Approximate values: calculated results with some random noise added.

Estimated Ec − EF at the interface for TaC on AlN(0001) (remark: this method failed its lab check) (approximate r2SCAN with HSE06 band edges): 1.10 eV.
With exchange and correlation described by approximate r2SCAN with hybrid band edges, the CBO (insulator relative to the semiconductor) for a-Ti₀.₆Si₀.₄O₂/InGaAs₂ (remark: a learned potential made the glass; this method failed its lab check) is 2.1 eV.
For Pb on Cd2SeTe(110) (remark: this method failed a lab check: a barrier's change between two contacts on one III–V crystal; this method failed a lab check: a barrier's change between two nitrides or other such compounds on Si or Ge), approximate r2SCAN with HSE06 band edges gives the Ec − EF at the interface as about -0.1 eV.
The Ec − EF at the interface for the CuZn(110)/LiYF₄(101) interface, according to approximate r2SCAN+rVV10 with HSE06 band edges, is 3.8 eV.
The entry for Sn(100) on LaAlO3(10−10) (rhombohedral perovskite structure) records the approximate r2SCAN+rVV10 with HSE06 band edges Ec − EF at the interface as about 1.60 eV.
In approximate r2SCAN with HSE06 band edges, the Ec − EF at the interface associated with 6H-SiC(0001) contacted by ZrB₂ (remark: this method failed its lab check) is about 1.6 eV.
Applied to c-BN(110) contacted by Ta₅B₆ (remark: this method failed its lab check), approximate r2SCAN with HSE06 band edges gives the Ec − EF at the interface as 2.88 eV.
Approximate r2SCAN+rVV10 with HSE06 band edges Ec − EF at the interface for cubic ZrRu(110) on top of trigonal ZrSe₂(0001) (remark: this method failed a lab check: a barrier's change between two metals on one substrate): 0.1 eV.
